Crystal, Space group, Functional, Plasma frequency ω_p [eV]
Sr4Ga2Ag3Pt5Rh2, P-3m1, ML-r²SCAN, 3.02
TlCuS2, I-42d, ML-r²SCAN, 0.31
RbAu3Ga2, Pnma, ML-r²SCAN, 2.98
Ti2SbS, R3m, ML-r²SCAN, 3.59